Neural-network predictions for possibly hypothetical materials (not simulated directly).

| formula | space group | theory | predicted VBM–CBM gap [eV] |
|---|---|---|---|
| MgY2Pt | P4mm | ML-r²SCAN | 0.00 |